{"formula": "BiNaO2", "sg": "P21/m", "xc": "ML-r2SCAN+rVV10 and r2SCAN", "E_b (electron polaron) [meV]": 97}
{"formula": "BiScS3", "sg": "Pnma", "xc": "ML-r2SCAN+rVV10 and r2SCAN", "highest polar LO phonon frequency [1/cm]": 366}
{"formula": "PaSc3Dy2S10", "sg": "P-1", "xc": "ML-r2SCAN meta-GGA", "hole density-of-states effective mass [m_0]": 1.41}
{"formula": "Co4Rb9Fr3F24", "sg": "P-1", "case": "at 300 K", "xc": "ML-r2SCAN+U", "lattice component of thermal diffusivity [mm²/s]": 0.296}
{"formula": "Os2La", "sg": "Cmcm", "xc": "ML-r2SCAN meta-GGA", "ρ × λ (worst axis) [×10⁻¹⁶ Ω m²]": 23.7}
{"formula": "AlGd2NaGe", "sg": "Cm", "xc": "ML-r2SCAN meta-GGA", "logarithmic derivative of the magnetic moment with respect to volume": -0.01}
{"formula": "amorphous Hf35Se65 (at.%)", "xc": "ML-r2SCAN+rVV10", "remark": "a learned potential made the glass", "average bond distance [Å]": 2.563}
{"formula": "GaFeH5", "sg": "P2_1/c", "xc": "ML-r2SCAN+U shifted to the HSE06 gap", "birefringence Δn at 589 nm": 0.188}